amorphous Si38Ga8Te54 by ML-r2SCAN+rVV10 (remark: a learned potential made the glass) → density ρ 4.32 g/cm³
tetragonal Ti4Zn2Ga10O21 (I-42m, #121), (1 1 6) facet by ML-RPBE → DFT (RPBE) adsorption energy for O* -0.43 eV
Ca4Rh7Sb6 (Im-3m) by ML-DFT-r2SCAN → ω_p 2.59 eV
NiAs/ZnS(001) Schottky junction by ML-r2SCAN with HSE06 band edges (remark: this method failed a lab check) → electron barrier height 1.67 eV
cubic In2Fe9Ni3H9 (Pm-3m, #221) by ML-DFT-r2SCAN → bulk resistivity at room temperature 28.1 micro-ohm cm
Ni3SGe6 (I4/mmm) by ML-r2SCAN, quasi-harmonic to first order → average linear CTE at 300 K (r2SCAN) 15.1 ppm/°C
Zr4Ge3Si (P21/m), neutral Si vacancy, Si-rich by ML-DFT-r2SCAN → E_f 2.43 eV
orthorhombic La2In3Ge3 (Pmmm, #47), (0 1 0) facet by ML-DFT-r2SCAN → WF 3.84 eV
SrMgMn2Au2 (P-3m1) by ML-DFT-r2SCAN → heat of formation -0.45 eV per atom
rhombohedral LuRu2Si2 (R3, #146) by ML-DFT-r2SCAN → bulk resistivity at room temperature 51 micro-ohm cm
Ba/AlP(110) Schottky junction by ML-DFT-r2SCAN → interface energy per unit area -1.02 J m⁻²
triclinic CaAg2VO4 (P-1, #2) by ML-r2SCAN+U (remark: without LO-TO splitting) → top zone-centre optical mode 735 1/cm
tetragonal CaCu2S2 (I41/amd, #141) by ML-DFT-r2SCAN → heat of formation -1.04 eV per atom
Ca2P2O7 (P-1) by ML-DFT-r2SCAN → static dielectric constant ε_0 9.8
Sr2Pd3PtZn4 (P-4m2) by ML-DFT-r2SCAN → shear modulus μ 24.1 GPa
BiGaO3/LaAl0.75Lu0.25O3 on SrSnO3(001) by an ML model of a dielectric-dependent hybrid with spin–orbit coupling (remark: this method failed a lab check) → valence-band edge of the first layer above that of the second layer 0.66 eV
cubic Zn7GaNi8 (Pm-3m, #221) by ML-DFT-r2SCAN → bulk resistivity at room temperature 5.9 micro-ohm cm
1L-PbI2/Pt(100) interface by ML-r2SCAN+rVV10 with HSE06 band edges (remark: this method failed a lab check) → electron barrier height 0.93 eV
trigonal PtS2(0001)/hexagonal GaP(10-10) heterojunction by ML-r2SCAN+rVV10 with HSE06 band edges → valence-band edge of the film above that of the substrate -0.19 eV
monoclinic GeIr2O6 (P21/c, #14), (0 1 0) facet by ML-DFT-r2SCAN → WF 6.50 eV
monoclinic YAl4N5 (Cc, #9) by ML-DFT-HSE06 → electronic contribution to the dielectric constant 4.63
amorphous Ag18Si20Se62 by ML-r2SCAN with HSE06's shift (remark: a learned potential made the glass; this method failed a lab check) → predicted Tauc gap energy E_T 1.63 eV
orthorhombic Cu2NiTeO6 (I212121, #24), (1 0 2) facet by ML-DFT-r2SCAN → VBM depth below vacuum 5.93 eV
crystalline Cr3W electrode on a-Al2O3, with 4.5 O/nm² at the interface by ML-DFT-r2SCAN (remark: a learned potential made the glass; this method failed a lab check) → effective work function 4.43 eV